Al2 Be3 Ga1 Rb3 Te9 in No. 2
functional: ML-r²SCAN+rVV10
incompressibility: 23.0 GPa

YAu/α-Ga2O3(0001) contact
functional: ML-r2SCAN
interfacial energy γ: -4.55 J/m^2

Pt3 Rh1 Sc2 Si4 in No. 115
functional: ML-r2SCAN
estimated band gap: 0.00 eV

cubic Cu(100) contact to cubic K2Pt(111)
functional: ML-r²SCAN+rVV10 with HSE06 band edges
remark: this method failed a lab check
n-type Schottky barrier: 0.15 eV

(113)-oriented O4 Se1 Te1 surface in No. 59
functional: ML-RPBE
RPBE-calculated nitrogen adsorption energy ΔE_N*: 2.71 eV

InGaAu2S4 in P-1
functional: ML-r2SCAN
static dielectric constant: 9.8

Ti6Co5 in I4/mmm
functional: ML-r2SCAN
ΔEf: -0.34 eV/atom

ZrF2 (zirconium(II) fluoride) in No. 160
functional: ML-r²SCAN+rVV10
κL (avg., isotopically pure, 300 K, r2SCAN-BTE): 29.5 W/m·K

ordered Cs1.5Li0.5CeSe3 in No. 12
functional: ML-r²SCAN and r²SCAN+rVV10
ion-clamped dielectric constant: 5.81

(0001)-oriented Na1 S4 Sc3 surface in No. 186
functional: ML-r²SCAN+rVV10
surface formation energy: 0.75 J/m^2

NbC(110) with a Cu(001) overlayer
functional: ML-r²SCAN+rVV10
remark: this method failed a lab check
interfacial cleavage energy: 3.47 J/m^2

ordered Sr1.5Ca0.5HfRuO6 in No. 156
functional: ML-HSE06
estimated band gap: 0.68 eV

amorphous Ge51Ga10Te10S29
functional: ML-HSE06
remark: a learned potential made the glass
estimated electronic band gap ignoring tail states: 1.66 eV

Cd14 Ge1 Se16 in No. 8
functional: ML-r²SCAN+rVV10
shear modulus G: 13.9 GPa

H6 Mg1 Na1 Rh1 in No. 216
functional: ML-r2SCAN
incompressibility: 54 GPa

TeS2 in P212121, (011) surface, from the bulk band edges
functional: ML-HSE06
ionization potential (IP): 5.96 eV